Machine-learning estimates for known or invented materials (not calculations)

At the ML-r2SCAN shifted to the HSE06 gap level, Rb5SbO4F2 (P4/n) shows an efficiency of an ideal solar cell 0.5 μm thick by direct absorption of 0.0 %.
According to ML-r2SCAN+rVV10 shifted to the HSE06 gap, Cs2HgSe2 (Ibam) has an efficiency of an ideal solar cell 0.5 μm thick by direct absorption of 8.2 %.
At the ML-r2SCAN+rVV10 shifted to the HSE06 gap level, KLiZn2Cl6 (C2/c) shows an efficiency of an ideal solar cell 0.5 μm thick by direct absorption of 0.0 %.
According to ML-r2SCAN shifted to the HSE06 gap, LiP2 (C2/m) has an efficiency of an ideal solar cell 0.5 μm thick by direct absorption of 12.5 %.
According to ML-r2SCAN+U shifted to the HSE06 gap, CuGe3Li2O8 (R-3m) has an efficiency of an ideal solar cell 0.5 μm thick by direct absorption of 0.3 %.
At the ML-r2SCAN shifted to the HSE06 gap level, strontium pyroantimonate (Cmcm) shows an efficiency of an ideal solar cell 0.5 μm thick by direct absorption of 0.5 %.
At the ML-r2SCAN+rVV10 shifted to the HSE06 gap level, Dy2In6Se2Te10Zr3 (P-1) shows an efficiency of an ideal solar cell 0.5 μm thick by direct absorption of 8.9 %.
According to ML-r2SCAN+rVV10 shifted to the HSE06 gap, As3Br12Ga4Pu (C2/m) has an efficiency of an ideal solar cell 0.5 μm thick by direct absorption of 9.1 %.
According to ML-r2SCAN shifted to the HSE06 gap+SOC, BaBi2Se4 (Cmcm) has an efficiency of an ideal solar cell 0.5 μm thick by direct absorption of 15.6 %.
At the ML-r2SCAN shifted to the HSE06 gap level, GaLi2N3 (Cmc21) shows an efficiency of an ideal solar cell 0.5 μm thick by direct absorption of 2.6 %.
At the ML-r2SCAN shifted to the HSE06 gap level, Cs2ZnTiO4 (I-4) shows an efficiency of an ideal solar cell 0.5 μm thick by direct absorption of 0.0 %.
At the ML-r2SCAN+U shifted to the HSE06 gap level, CoF6Tl2 (C2/m) shows an efficiency of an ideal solar cell 0.5 μm thick by direct absorption of 11.1 %.
At the ML-r2SCAN+rVV10 shifted to the HSE06 gap level, Cl5K2LiMg (Cmc21) shows an efficiency of an ideal solar cell 0.5 μm thick by direct absorption of 0.0 %.
According to ML-r2SCAN shifted to the HSE06 gap, CsAgCrO4 (P21/c) has an efficiency of an ideal solar cell 0.5 μm thick by direct absorption of 2.4 %.
At the ML-r2SCAN shifted to the HSE06 gap level, ClH2LaO2 (P21/m) shows an efficiency of an ideal solar cell 0.5 μm thick by direct absorption of 0.0 %.
At the ML-r2SCAN+U shifted to the HSE06 gap level, Ca2CoO6Sc2 (P21/c) shows an efficiency of an ideal solar cell 0.5 μm thick by direct absorption of 0.1 %.